Machine-learning estimates, not calculations

compound, symmetry, case, theory, remark, result
bixbyite In2O3, Ia-3, Ga on In's site next to Se on O's site, surrogate DFT-HSE06, -, binding energy (positive if they attract) (Fermi level at mid-gap) 0.79 eV
monoclinic zirconium(IV) oxide, "P2₁/c, #14", selenium-zinc pair (Se(O)–Zn(Zr)), ML-predicted DFT-HSE06, shallow levels aren't counted, transition level above valence band (+4/+2) 0.71 eV
2H-moly disulfide, -, boron-yttrium pair (B(Mo)–Y(Mo)), ML-predicted DFT-HSE06, -, binding energy (positive if they attract) (Fermi level at the valence band's top) 1.15 eV
β-trisilicon tetranitride, -, carbon-gallium pair (C(Si)–Ga(Si)), ML-predicted DFT-HSE06, -, binding energy (positive if they attract) (C_Si(0) + Ga_Si(-1) → C_Si–Ga_Si(-1)) 0.22 eV
beta-carborundum, -, indium-phosphorus pair (In(C)–P(Si)), ML-predicted DFT-HSE06, shallow levels aren't counted, transition level above valence band (+1/0) 0.96 eV
aluminium nitride, -, complex of a manganese interstitial defect and a vanadium interstitial defect, ML-predicted DFT-HSE06, -, binding energy (positive if they attract) (between neutral defects) 1.17 eV
germanium, -, bismuth-magnesium pair (Bi(Ge)–Mg(Ge)), surrogate DFT-HSE06, -, binding energy (positive if they attract) (Bi_Ge(+1) + Mg_Ge(-2) → Bi_Ge–Mg_Ge(-1)) 0.83 eV
Si2N2O, Cmc21, Cl on N's site next to F on O's site, surrogate DFT-HSE06, shallow levels aren't counted, transition level below conduction band (+3/+1) 4.34 eV
rutile germanium(IV) oxide, "P4₂/mnm, #136", carbon-gallium pair (C(O)–Ga(Ge)), ML-predicted DFT-HSE06, shallow levels aren't counted, transition level above valence band (+1/-1) 2.38 eV
alpha-quartz SiO2, P3221, interstitial F next to interstitial Na, ML-DFT-HSE06, shallow levels aren't counted, transition level below conduction band (+1/0) 6.89 eV
monoclinic hafnium(IV) oxide, "P2₁/c, #14", tungsten-lithium pair (W(Hf)–Liᵢ), estimated DFT-HSE06, -, binding energy (positive if they attract) (Fermi level at the conduction band's bottom) 0.93 eV
wurtzite GaN, P63mc, Ta on Ga's site next to Y on Ga's site, estimated DFT-HSE06, shallow levels aren't counted, transition level above valence band (+1/0) 2.96 eV
wurtzite beryllium monoxide, -, "interstitial gallium diffusion, singly positive", surrogate DFT-r2SCAN, -, migration barrier 0.96 eV
α-Al2O3, R-3c, Ga on O's site next to Sc on Al's site, ML-DFT-HSE06, -, binding energy (positive if they attract) (between neutral defects) 0.55 eV
β-gallium sesquioxide, "C2/m, #12", lithium-phosphorus pair (Li(Ga)–P(O)), ML-DFT-HSE06, shallow levels aren't counted, transition level above valence band (-1/-2) 3.52 eV
magnesium monoxide, -, germanium-titanium pair (Ge(Mg)–Ti(Mg)), surrogate DFT-HSE06, shallow levels aren't counted, transition level above valence band (-1/-2) 6.05 eV
monoclinic ordered Hf₀.₅Zr₀.₅O₂, "Pc, #7", "indium-lanthanum pair (In(Hf)–La(Hf)), alloy with ordered site occupancy", ML-predicted DFT-HSE06, -, binding energy (positive if they attract) (In_Hf(-1) + La_Hf(-1) → In_Hf–La_Hf(-2)) -0.11 eV
elemental silicon, -, "interstitial boron diffusion, triply positive", surrogate DFT-HSE06, -, migration barrier 0.47 eV
cubic Sc2O3, Ia-3, Cl on O's site next to a vacancy of Sc, ML-predicted DFT-HSE06, -, binding energy (positive if they attract) (between neutral defects) 6.07 eV
monoclinic indium gallium zinc oxide, "P2/m, #10", "scandium-vacancy pair (Sc(Ga)–Vac(In)), alloy with ordered site occupancy", ML-estimated DFT-HSE06, -, binding energy (positive if they attract) (Sc_Ga(0) + v_In(-3) → Sc_Ga–v_In(-3)) 0.04 eV
zinc monoxide, -, carbon-tellurium pair (C(O)–Te(O)), ML-DFT-HSE06, -, binding energy (positive if they attract) (between neutral defects) 0.75 eV
diamond (carbon), -, beryllium-beryllium pair (Be(C)–Beᵢ), ML-estimated DFT-HSE06, -, binding energy (positive if they attract) (between neutral defects) 5.89 eV
cubic calcium difluoride, -, vacancy-oxygen pair (Vac(Ca)–Oᵢ), ML-DFT-HSE06, shallow levels aren't counted, transition level below conduction band (0/-1) 7.02 eV
BN, F-43m, interstitial Cr next to interstitial Cu, ML-predicted DFT-HSE06, shallow levels aren't counted, transition level above valence band (+2/+1) 3.05 eV
zircon-type hafnium(IV) silicate, -, "interstitial tungsten diffusion, net charge 0", ML-DFT-HSE06, -, migration barrier 1.21 eV
gallium monophosphide, -, "interstitial nitrogen diffusion, net charge 0", ML-predicted DFT-HSE06, -, migration barrier 1.4 eV
zircon (ZrSiO₄), -, gallium-magnesium pair (Ga(Si)–Mg(Zr)), ML-predicted DFT-HSE06, -, binding energy (positive if they attract) (between neutral defects) 0.75 eV
alpha-SnO, P4/nmm, Ba on Sn's site next to S on O's site, estimated DFT-HSE06, -, binding energy (positive if they attract) (Ba_Sn(0) + S_O(0) + h⁺ → Ba_Sn–S_O(+1)) 0.15 eV